All results below come from a machine-learned surrogate that estimates what the named method would give; none is a calculation or measurement. Some random noise has been added.

Using surrogate DFT-r2SCAN, we find that the relaxed work of separation (cost per unit area of detaching the film, with the impurity on the more favourable face) for the titanium aluminide (101)/Pd-ended PdCoO2 (0001) interface with an amount of chlorine equivalent to 0.60 ML (remark: not checked against measurements) is 0.86 J/m².
The relaxed work of separation for a layer of zinc (0001) on a substrate of β-gallia-structured gallium oxide (100) with 12.3 carbon atoms per square nanometre sandwiched between them (remark: not checked against measurements), according to surrogate DFT-r2SCAN, is 0.0 J/m².
The interfacial work of separation that surrogate DFT-r2SCAN assigns to a layer of antimony (0001) on a substrate of Ta-ended ditantalum nitride (10-11) with an amount of carbon equivalent to 1.44 ML sandwiched between them (remark: not checked against measurements) is 0.5 J/m².
For the separation energy per unit area (after relaxation, impurity kept on the side that minimizes the energy) for tantalum (110) in contact with aluminum nitride (11-20) across an interface containing 7.5 atoms/nm² of sulfur (remark: not checked against measurements), the surrogate DFT-r2SCAN value is about 0.2 J/m².
Note on the palladium (111)/tungsten trioxide (010) junction incorporating zirconium at a dose of 9.0e14 cm^-2 (remark: not checked against measurements): film-substrate work of separation (including relaxation, with the impurity remaining on the surface where it is more stable) with surrogate DFT-r2SCAN is 2.8 J/m².
This section concerns bismuth oxychloride (001) coated with platinum (001), with chlorine at an areal density of 2.6 nm^-2 at the boundary (remark: this method failed a lab check: a work of adhesion's change between two substrates), whose work of separation after relaxation in surrogate r2SCAN+rVV10 is 0.23 J/m².
If you need the separation energy per unit area (after relaxation, impurity kept on the side that minimizes the energy) for titanium nitride (001) on sodium chloride (001) with boron impurities at 1.2e15 cm⁻² where the two meet (remark: this method failed a lab check: a work of adhesion's change between two substrates), surrogate r2SCAN+rVV10 gives about 0.41 J/m².
The short answer is that the surrogate DFT-r2SCAN relaxed separation work for the interface between cobalt (0001) and tetragonal zirconia-structured hafnium oxide (001) containing chlorine at a dose of 7.1e14 cm^-2 (remark: not checked against measurements) is about 0.1 J/m².
If you need the relaxed separation work for B-ended tantalum diboride (0001) coated with lead (111), with 9.4e14 atoms/cm² of nitrogen at the boundary (remark: this method has passed no lab check, and failed one on pairs that react), surrogate r2SCAN+rVV10 gives about 0.43 J/m².
For an overlayer of gold (111) on strontium fluoride (111) with 6.0 hydrogen atoms per square nanometre at the buried interface (remark: this method failed a lab check: a work of adhesion's change between two substrates), we find the surrogate r2SCAN+rVV10 relaxed work of separation to be about 0.3 J/m².
For an overlayer of titanium aluminide (101) on Pd-ended PdCoO2 (0001) with 2.9 atoms/nm² of hydrogen at the buried interface (remark: this method has passed no lab check, and failed one on pairs that react), the relaxed adhesion energy (work per area to split the interface, minimized over which surface keeps the impurity) expected from surrogate r2SCAN+rVV10 is 5.1 J/m².
For a system consisting of gold (111) bonded to ditantalum silicide (112) with oxygen at 6.9 atoms per nm² in between (remark: not checked against measurements), the surrogate DFT-r2SCAN relaxed separation work is about 0.8 J/m².
